Values estimated by a neural network for known or invented materials:

Calculations on tetragonal Y-Ru-Zn compound Y₂RuZn in P4/mmm with ML-DFT (r2SCAN) yield a sound velocity vT (shear mode) of 2.4 km s⁻¹.
Calculations on Ru4In2O in I4/mmm with ML-DFT (r2SCAN) yield a sound velocity vT (shear mode) of 2.9 km s⁻¹.
Calculations on Ca2Pd6P3 in Pmna with ML-DFT (r2SCAN) yield a sound velocity vT (shear mode) of 2.5 km s⁻¹.
With ML-DFT (r2SCAN), we obtain for Al3Zn5Ga6Ag10 in Pm-3 a sound velocity vT (shear mode) of 2.1 km s⁻¹.
Calculations on trigonal Si₃Ge₃O in P3̄1m with ML-DFT (r2SCAN) yield a sound velocity vT (shear mode) of 3.9 km s⁻¹.
With ML-DFT (r2SCAN), we obtain for triclinic Al-Be compound Al₇Be₉ in P1 a sound velocity vT (shear mode) of 5.3 km s⁻¹.
Calculations on Bi3Mg2O7 in P21 with ML-r²SCAN+U yield a sound velocity vT (shear mode) of 2.3 km s⁻¹.
With ML-DFT (r2SCAN), we obtain for hexagonal Th-Zn compound ThZn₂ in P6/mmm a sound velocity vT (shear mode) of 2.0 km s⁻¹.
With ML-r²SCAN+rVV10, we obtain for orthorhombic Hf₂S₃ (hafnium sulfide) in Cmc2₁ a sound velocity vT (shear mode) of 2.6 km s⁻¹.
Calculations on tetragonal Sr-Ag compound SrAg₂ in I4/mmm with ML-DFT (r2SCAN) yield a sound velocity vT (shear mode) of 1.6 km s⁻¹.
Calculations on Zr2MnCuPd7Rh in P4/mmm with ML-DFT (r2SCAN) yield a sound velocity vT (shear mode) of 2.5 km s⁻¹.
Calculations on cubic RhPdFeAl₉TiY₂ in F4̄3m with ML-DFT (r2SCAN) yield a sound velocity vT (shear mode) of 3.8 km s⁻¹.
Calculations on hexagonal Dy-Ga-Fe compound DyGa₄Fe in P6̄2m with ML-DFT (r2SCAN) yield a sound velocity vT (shear mode) of 2.5 km s⁻¹.
With ML-DFT (r2SCAN), we obtain for Pd6InO8 in Fm-3m a sound velocity vT (shear mode) of 2.3 km s⁻¹.
With ML-DFT (r2SCAN), we obtain for tetragonal Y-Cu-Al compound Y₂CuAl in P4/mmm a sound velocity vT (shear mode) of 2.8 km s⁻¹.
Calculations on tetragonal CaMoO₄ (calcium molybdenum oxide) in I4₁/a with ML-DFT (r2SCAN) yield a sound velocity vT (shear mode) of 3.1 km s⁻¹.
Calculations on BiPtO4 in Pbcn with ML-DFT (r2SCAN) yield a sound velocity vT (shear mode) of 2.4 km s⁻¹.
Calculations on monoclinic Ba₂SrAl₂O₆ in C2/m with ML-DFT (r2SCAN) yield a sound velocity vT (shear mode) of 2.9 km s⁻¹.
Calculations on orthorhombic Sr-Pt-Ag compound Sr₄Pt₃Ag in Pmm2 with ML-DFT (r2SCAN) yield a sound velocity vT (shear mode) of 1.7 km s⁻¹.
With ML-DFT (r2SCAN), we obtain for hexagonal Ga-V-Bi compound Ga₆VBi₂ in P6̄2m a sound velocity vT (shear mode) of 1.5 km s⁻¹.
Calculations on tetragonal Sc-Rh-Pd compound Sc₃RhPd₂ in P4/mmm with ML-DFT (r2SCAN) yield a sound velocity vT (shear mode) of 2.4 km s⁻¹.
Calculations on triclinic Sc-V-Mn compound Sc₃VMn₈ in P1 with ML-DFT (r2SCAN) yield a sound velocity vT (shear mode) of 3.4 km s⁻¹.
With ML-DFT (r2SCAN), we obtain for orthorhombic Ti₃Sc₂C₃N₂ in Pnnm a sound velocity vT (shear mode) of 6.0 km s⁻¹.
Calculations on monoclinic FeH₂As₃O₁₀ in P2₁/c with ML-r²SCAN+U yield a sound velocity vT (shear mode) of 2.8 km s⁻¹.
Calculations on monoclinic AgScPt₂O₆ (silver scandium platinum oxide) in C2/m with ML-r²SCAN+U yield a sound velocity vT (shear mode) of 1.9 km s⁻¹.
With ML-DFT (r2SCAN), we obtain for tetragonal Ca-Tb-Ga-Pt compound CaTb₃Ga₁₃Pt₃ in I4/mmm a sound velocity vT (shear mode) of 2.4 km s⁻¹.
With ML-DFT (r2SCAN), we obtain for N2IrC in P63/mmc a sound velocity vT (shear mode) of 2.6 km s⁻¹.
Calculations on orthorhombic Zn₄La₂Ra₅B₆O₂₁ in Ama2 with ML-DFT (r2SCAN) yield a sound velocity vT (shear mode) of 2.5 km s⁻¹.
Calculations on La5Zn4Sb in P4/mmm with ML-DFT (r2SCAN) yield a sound velocity vT (shear mode) of 1.9 km s⁻¹.
With ML-DFT (r2SCAN), we obtain for hexagonal Hf₄ZnAlS₂ (hafnium zinc aluminum sulfide) in P6̄m2 a sound velocity vT (shear mode) of 2.6 km s⁻¹.
Calculations on monoclinic TiO₂C in Pm with ML-r²SCAN+rVV10 yield a sound velocity vT (shear mode) of 3.7 km s⁻¹.
Calculations on rhombohedral Co-Ni-Cu compound Co₄Ni₂Cu₁₁ in R3̄m with ML-DFT (r2SCAN) yield a sound velocity vT (shear mode) of 2.8 km s⁻¹.